Neural-network predictions

With ML-r²SCAN, we obtain for HfCrGe (space group P-62m, no. 189) a predicted band gap of 0.00 eV.